Estimates, from a fitted model

# ML-estimated lattice parameter c [Å]; ML-estimated Debye characteristic temperature [kelvin]
Ti$_5$Si$_{2.6}$Al$_{0.4}$ (P6$_3$/mcm) | 5.39 562
Hg1 Rh5 Se1 (P4/mmm) | 6.39 257
Sr2MnWVO3 (P4/nmm) | 11.32 343
V(RhGe)6 (P6/mmm) | 5.99 366
Cl3 Cu3 Eu1 Li6 O6 (P-3m1) | 9.49 366
Dy$_{5.2}$Gd$_{0.8}$FeTe$_2$ (P-62m) | 5.18 187
Ga3 O14 Sb1 Si2 Sr3 (P321) | 4.990 446
C5 Na4 Ru1 (I4/m) | 5.63 332
Mn1 O7 Pd3 (R-3) | 9.11 383
Ba2.76Sr0.24BiN (P63/mmc) | 9.76 156
Ru1 Sb3 Y10 (P6$_3$/mmc) | 7.43 253
ordered Sr$_{0.5}$Ba$_{0.5}$Ge$_2$O$_5$ (P4/ncc) | 10.34 380
Ti0.84Sn0.16O2 (P42/mnm) | 5.89 717
Ga10 La3 Pd29 Si4 (P4/nmm) | 7.63 273
Mo$_{0.87}$Co$_{0.13}$S$_2$ (P6$_3$/mmc) | 14.20 319
Fe1 O2 Pr1 (P4/mmm) | 6.10 366
Cs2Ti3OF12 (R-3m) | 15.09 267
Li$_{0.15}$H$_{0.6}$Mn$_{0.125}$TaO$_3$ (R3c) | 12.86 424
Na0.54Ag0.46GaSe2 (I-42d) | 11.15 188
Al1 K1 S2 (R-3m) | 11.08 258
cesium magnesium tribromide (P6₃/mmc) | 6.36 133
Pd2 Sb2 Sm1 (I4/mmm) | 11.20 206
LiRh0.05B0.95C (P63/mmc) | 7.88 966
Eu8I9C4O7 (P3m1) | 10.21 162
Cr4Si17Ni (R3m) | 12.67 701
europium fluorobromide (EuBrF) (P4/nmm) | 7.86 221
As5 Nb1 Y3 (P6$_3$/mcm) | 6.28 318
Sr$_{1.02}$Ba$_{0.98}$CoO$_2$Cu$_2$S$_2$ (I4/mmm) | 19.80 267
Bi1 O2 Yb2 (I4/mmm) | 13.21 201
As4 Rb2 Si1 Zn3 (P-3m1) | 11.15 244
Au1 In1 S2 (R-3m) | 22.75 177
Ba2NiO2Br2 (I4/mmm) | 19.46 215